Estimated by a model fitted to DFT

estimated HSE06 gives substitutional W on the Hf sublattice beside a Mn atom occupying a Hf site in polar orthorhombic HfO2 (remark: shallow levels aren't counted) a -4/-5 thermodynamic level (from VBM) of 5.54 eV.
ML-predicted HSE06 predicts that a complex of a copper interstitial and a fluorine interstitial in α-quartz SiO2 (remark: shallow levels aren't counted) has a position of the +1/0 level above the VBM of 2.53 eV.
estimated HSE06 predicts that a single Cl interstitial as a nearest neighbour of La at a site normally held by Ge in rutile GeO2 (remark: shallow levels aren't counted) has a thermodynamic +1/0 level above the valence band of 0.78 eV.
ML-predicted HSE06 gives the first-neighbour pair formed by Bi occupying one Si site and one C atom in an interstitial position in 4H-SiC (P63mc) a binding energy of the complex formed via Bi_Si(+1) + C_i(+2) → Bi_Si–C_i(+3) of -1.19 eV.
ML-estimated HSE06 gives P in interstitial configuration in charge state +3 in InGaZnO4 (ordered crystalline) a kinetic barrier to long-range diffusion of 1.62 eV.
estimated HSE06 gives Sc on Zr's site next to a vacancy of Zr in monoclinic ZrO2 (remark: shallow levels aren't counted) a transition level for -2/-3 relative to the VBM of 2.16 eV.
ML-r2SCAN gives the W_Y-V_Y pair in the 0 charge state in rhombohedral YOF a migration energy of 3.57 eV.
ML-estimated HSE06 predicts that C on O's site next to Sr on Si's site in Si2N2O (Cmc21) (remark: shallow levels aren't counted) has a transition level below conduction band (+2/+1) of 5.56 eV.
ML-predicted HSE06 predicts that one Fe atom in place of a host Al atom next to the Fe_Al substitutional defect in alpha-Al2O3 (R-3c) has a binding energy of the pair in charge state -2 of -0.13 eV.
ML-estimated HSE06 gives a nearest-neighbor pair of interstitial nickel and a magnesium atom occupying a zinc site in wurtzite ZnO a binding energy of the neutral pair of 0.03 eV.
ML-r2SCAN gives interstitially diffusing As carrying total charge +3 in Cu2O (cuprite) a migration barrier of 0.85 eV.
ML-estimated HSE06 predicts that Re substituting for Zr in the first coordination shell of Si substituting for Hf in Hf0.5Zr0.5O2 in hafnia's polar orthorhombic form, with Hf and Zr in alternate (001) planes (remark: shallow levels aren't counted) has a location of ε(+3/+2) above the valence band edge of 2.7 eV.
surrogate r2SCAN predicts that interstitial Mn diffusion in GaSb (F-43m) (zinc-blende, charge +1) has a long-range migration barrier of 0.45 eV.
ML-predicted HSE06 gives an interstitial H atom adjacent to an interstitial Fe atom in zinc-blende GaAs a fixed-charge binding energy for Fe_i(+1) + H_i(+1) → Fe_i–H_i(+2) of -0.17 eV.
ML-predicted HSE06 gives the 1NN complex of the C_O substitutional defect with Fe on the Ga sublattice in β-Ga2O3 a reaction energy gain for C_O(0) + Fe_Ga(0) → C_O–Fe_Ga(0) of 0.02 eV.
ML-estimated HSE06 gives the C_N-In_Si complex in β-Si3N4 an energy gain upon C_N(+1) + In_Si(-1) → C_N–In_Si(0) of 1.01 eV.
estimated HSE06 gives the nearest-neighbour configuration of a single C atom replacing N and Y occupying one Ga site in wurtzite GaN (remark: shallow levels aren't counted) a ε(+5/+3) above the valence band maximum of 0.03 eV.
surrogate HSE06 predicts that N substituting for O next to N in place of one O atom in tetragonal SrTiO3 has a binding energy (positive if they attract) (N_O(+1) + N_O(+2) → N_O–N_O(+3)) of 2.23 eV.
ML-estimated HSE06 predicts that interstitial beryllium paired with a chlorine interstitial in cassiterite (SnO2) (remark: shallow levels aren't counted) has a ε(+3/+1) referenced to the valence band edge of 2.55 eV.
ML-estimated HSE06 gives the Nb-on-Mo substitution and Cu at an interstitial site side by side in 2H-MoS2 (P63/mmc) a binding energy when E_F lies at the valence band's top of 0.51 eV.
ML-predicted HSE06 gives a complex of B on the W site and a N atom at an interstitial site in 2H-WS2 (P63/mmc) (remark: shallow levels aren't counted) a transition level above valence band (0/-1) of 0.51 eV.
ML-estimated HSE06 gives Ag on Ge's site next to Sn on Ge's site in diamond-cubic Ge (remark: shallow levels aren't counted) a thermodynamic charge transition level (-1/-2) from the valence band of 0.67 eV.
ML-HSE06 gives the H interstitial adjacent to the vanadium interstitial in cubic In2O3 (remark: shallow levels aren't counted) a (+3/+4) level relative to the valence band maximum of 1.64 eV.
ML-predicted HSE06 predicts that a complex of Te substituting for N and a vacant N site at nearest-neighbour separation in wurtzite AlN (P63mc) (remark: shallow levels aren't counted) has a transition level above valence band (-1/-2) of 5.35 eV.
ML-predicted HSE06 gives the Bi_Si-Cu_i complex in SiGe, ordered as zinc blende (the real alloy is random) a binding energy for all-neutral constituents of 0.76 eV.
ML-predicted r2SCAN gives vacancy-mediated germanium diffusion in NiSi2 (Fm-3m) (fluorite-type, on Ni's site, paired with a vacancy of Ni) an activation energy for migration of 3.35 eV.
estimated HSE06 gives C on Y's site next to Ca on Y's site in bixbyite Y2O3 (remark: shallow levels aren't counted) a transition level for 0/-2 relative to the VBM of 4.33 eV.
ML-HSE06 gives the Lu_Si-Cu_i complex in zircon-type HfSiO4 a complex binding energy with E_F at the conduction band's bottom of 0.19 eV.
ML-r2SCAN gives substitutional Br on the Te sublattice diffusing with a Te vacancy in the +1 charge state in zinc-blende ZnTe an energy barrier for diffusion (excluding formation) of 1.91 eV.
ML-estimated HSE06 predicts that the S_O-H_i complex in A-type La2O3 has a complex binding energy, S_O(0) + H_i(-1) → S_O–H_i(-1) of 0.27 eV.
estimated HSE06 predicts that a N_Si substitution paired with an extra, interstitial Cr atom in diamond cubic Si has a binding energy, neutral complex from neutral partners of 2.1 eV.
estimated HSE06 predicts that the Mo_B-Na_i complex in cubic BN (remark: shallow levels aren't counted) has a (+3/+2) level measured from the valence band maximum of 1.33 eV.